Surrogate-model predictions

3C-SiC, O replacing a C atom paired with a Na interstitial by estimated HSE06 => pair binding energy (O_C(+2) + Na_i(+1) → O_C–Na_i(+3)) -1.01 eV
beta-Ga2O3 (C2/m), complex of substitutional Mo on the Ga sublattice and a Mo atom occupying a Ga site by estimated HSE06 => binding energy (positive if they attract) (Mo_Ga(+1) + Mo_Ga(+2) → Mo_Ga–Mo_Ga(+3)) -0.65 eV
wurtzite ZnO, substitutional B on the Zn sublattice paired with a S_O substitution by surrogate HSE06 => stabilization energy of the pair in B_Zn(+1) + S_O(0) → B_Zn–S_O(+1) 0.39 eV
α-Al2O3, Lu-on-Al substitution paired with a single F interstitial at nearest-neighbour distance by ML-HSE06 => complex binding energy, Lu_Al(0) + F_i(-1) → Lu_Al–F_i(-1) 0.68 eV
monoclinic HfO2, first-neighbour pair formed by Sc on the Hf sublattice and substitutional N on the O site by ML-estimated HSE06 => binding energy of the +3 complex 1.47 eV
diamond, B_C-Cu_i complex by surrogate HSE06 => complex binding energy with E_F at mid-gap 1.64 eV
monoclinic ZrO2, nearest-neighbor pair of a Li interstitial and a Zn_Zr substitution by ML-estimated HSE06 => binding energy (positive if they attract) (Zn_Zr(+1) + Li_i(+1) → Zn_Zr–Li_i(+2)) 0.49 eV
InGaZnO4 (P2/m), Ge_In substitutional defect next to F at a site normally held by O, an ordered alloy by estimated HSE06 => neutral complex dissociation energy -0.33 eV
Hf0.5Zr0.5O2 in hafnia's polar orthorhombic form, with Hf and Zr in alternate (001) planes, single Si atom replacing Hf immediately neighbouring C at a site normally held by Hf by surrogate HSE06 => binding energy (positive if they attract) (C_Hf(+3) + Si_Hf(+1) → C_Hf–Si_Hf(+4)) 0.98 eV
2H-MoS2 (P63/mmc), Ga occupying one Mo site paired with substitutional Zn on the Mo site at nearest-neighbour distance by estimated HSE06 => neutral-state association energy 0.69 eV
diamond cubic Si (Fd-3m), Ag occupying one Si site directly beside the N interstitial by ML-estimated HSE06 => fixed-charge binding energy (q = 0) 1.45 eV
rhombohedral LaAlO3, Mg on Al's site next to interstitial Li by ML-HSE06 => binding energy (positive if they attract) (Mg_Al(+1) + Li_i(+1) → Mg_Al–Li_i(+2)) 0.11 eV
MgO (Fm-3m), complex of an In_Mg substitution and oxygen replacing a magnesium atom by ML-HSE06 => complex binding energy for total charge -2 1.9 eV
zircon (ZrSiO4), complex of one Sc atom in place of a host Si atom and the Ti_Zr substitutional defect at nearest-neighbour separation by estimated HSE06 => E_B (neutral) 0.52 eV
α-quartz SiO2, nearest-neighbor pair of interstitial F and a S_O substitution by ML-estimated HSE06 => binding energy (attraction positive) for S_O(+1) + F_i(0) → S_O–F_i(+1) 3.21 eV
2H-WSe2 (P63/mmc), Cr interstitial in the first coordination shell of interstitial K by ML-predicted HSE06 => binding energy (positive if they attract) (Cr_i(+1) + K_i(+1) → Cr_i–K_i(+2)) -0.29 eV
zinc-blende GaP (F-43m), substitutional Sc on the Ga site next to one Ta atom in place of a host Ga atom by estimated HSE06 => binding energy evaluated at mid-gap 0.12 eV
HfSiO4 (I41/amd), complex of a Zn_Si substitution and a H_i interstitial by surrogate HSE06 => pair binding energy for a Fermi level at mid-gap 1.57 eV
hexagonal GaN, Cd_Ga-Zn_Ga pair by estimated HSE06 => Fermi-level-dependent binding energy at the conduction band's bottom -0.49 eV
In0.5Ga0.5As, with In and Ga in alternate (001) planes (the real alloy is mostly random), lithium atom at an interstitial site beside substitutional calcium on the gallium sublattice by ML-HSE06 => binding energy when E_F lies at the conduction band's bottom 0.43 eV
ZB GaAs, single Cl atom replacing As next to Sn at a site normally held by Ga by ML-predicted HSE06 => reaction energy gain for Cl_As(0) + Sn_Ga(+1) + 2 e⁻ → Cl_As–Sn_Ga(-1) 0.69 eV
rutile SnO2 (P42/mnm), F on O's site next to La on Sn's site by estimated HSE06 => defect-pair binding energy for F_O(+1) + La_Sn(-1) → F_O–La_Sn(0) 0.9 eV
bixbyite Y2O3, substitutional Nb on the Y site as a nearest neighbour of Zr at a site normally held by Y by estimated HSE06 => binding energy (positive if they attract) (Nb_Y(0) + Zr_Y(+1) → Nb_Y–Zr_Y(+1)) 0.16 eV
Cu2O (Pn-3m), Fe atom at an interstitial site beside a La_Cu substitution by ML-estimated HSE06 => binding energy evaluated at the valence band's top -1.49 eV